| Formula | Symmetry | Theory | Remark | Result |
|---|---|---|---|---|
| InAs0.625Sb0.375/In0.0625Al0.9375As0.5Sb0.5 on InP(001) | - | ML-HSE06 + spin-orbit coupling | this method failed a lab check | E_v(InAs0.625Sb0.375) - E_v(In0.0625Al0.9375As0.5Sb0.5) 0.63 eV |
| Sn3Mg3Nd7La3O24 | R3 | ML-r2SCAN | - | electronic part of the relative permittivity (ε_el) 4.30 |
| Y3Ta3As7Rh4 | R-3m | ML-r2SCAN | - | shear modulus of elasticity 54 GPa |
| BiF3 | Pnma | ML-r2SCAN | - | static dielectric constant 44.9 |
| C6H8CdN10O4 | C2/c | ML-r2SCAN | - | optical dielectric constant calculated with r2SCAN 2.73 |
| ZrO2–V3In interface, with 2 interfacial O atoms per nm² | - | ML-r2SCAN | a learned potential made the glass; this method failed a lab check | effective work function 3.96 eV |
| LiNaTi (01-11) | P3m1 | ML-r2SCAN+rVV10 | - | surface energy σ 0.55 J/m² |
| 1L-Bi2Se3 supported on Pd(110) | - | ML-r2SCAN+rVV10 | - | unrelaxed separation energy per unit area 2.29 J/m² |